Estimates, from a fitted model

Columns: ML-estimated atomic volume Ω [Å³]; ML-estimated rigidity [GPa]; ML-estimated thermal conductivity [W/m·K]
Au3F2H2O5Rb: 14.59, 14.2, 1.66
RbPS3: 27.3, 6.5, 1.23
Lu2MnO4: 13.51, 63, 4.82
CsZnMoClO4: 20.9, 13.0, 1.49
RbCuHTeO5: 13.43, 27.5, 2.22
Al0.1Cd0.9Sb0.02Te0.98: 33.0, 14.5, 1.77
NaH2SNO3 (P21/c): 11.25, 12.8, 1.25
Pd3FeTa2O9: 11.57, 60, 3.25
CaAl0.85V0.15O2F4: 13.68, 23.2, 2.40
La2PdAu12: 19.10, 27.6, 26.4
Nd3Cu3Mo6NO25: 14.98, 28.1, 1.81
SrCSNCl: 20.5, 14.6, 1.17
Tb2Pt3Si6 (#63): 16.99, 68, 14.8
Na3CuHAsClO5: 13.67, 20.6, 1.91
CoK4O15S4: 14.35, 18.2, 1.91
Na9FeMo6O24: 14.37, 21.9, 2.17
KHgGeSe3 (#14): 29.0, 10.5, 0.442
ZnAl2Se2S2 (#166): 21.4, 28.2, 3.42
K2MnH20S2O18: 10.06, 10.9, 1.13
Ca2Si2As3P: 22.8, 27.1, 3.92
GaInNd4S9: 23.1, 29.8, 1.01
Nd3Ti10V3Sb15: 21.5, 49.8, 3.28
BaYTe3Pt: 30.8, 20.6, 0.94
Ti8SnC2Br3O: 15.47, 60, 2.75
PPbH6C3NO3 (#14): 10.99, 10.5, 1.15
TaAs2Pb2O9: 14.47, 34.2, 1.44
TbNiAs (F-43m): 18.36, 55, 5.8
CuH10C4N2O13: 9.52, 12.3, 2.06
KSnP2H4O9: 11.68, 19.8, 1.40
ScZnRhSe4 (#74): 21.8, 29.1, 2.11
Nb0.96Ir0.04Se2: 21.6, 27.5, 4.10
BaCoSeBr (#129): 26.4, 16.5, 1.14